Machine-learning estimates for materials that may not exist (not calculations):

With ML-hybrid DFT (HSE06), we obtain for a substitutional F impurity at the O site (F_O) in trigonal ZnMg2O3 (No. 164) (remark: further charges may be stable) a (0/-) defect level above the top of the valence band of 4.98 eV.
Calculations on orthorhombic Ir2MoNi3CuTi7 (No. 65) with ML-DFT (r2SCAN) yield a plasma frequency of 3.03 eV.
With ML-DFT (r2SCAN), we obtain for monoclinic ZrRuP4 (No. 8) an estimated band gap E_g of 0.00 eV.
With ML-DFT (r2SCAN), we obtain for tetragonal AgYSe2 (101) (No. 113) a surface formation energy of 0.52 J m-2.
Calculations on cubic Mg4P6ON12 (No. 217) with ML-G0W0 with spin-orbit coupling yield an estimated band gap E_g of 6.40 eV.
Calculations on NiZn2Se3 (Imm2) with ML-r2SCAN+rVV10 yield a hole effective mass of 0.92 m_e.
With ML-r2SCAN+rVV10, we obtain for amorphous (Si0.84Hf0.16)O2 (remark: a learned potential made the glass) a mass density of 3.13 g/cc.
Calculations on Co in Ru at 600 K with ML-DFT (r2SCAN) yield an intergranular segregation free energy of -0.33 eV.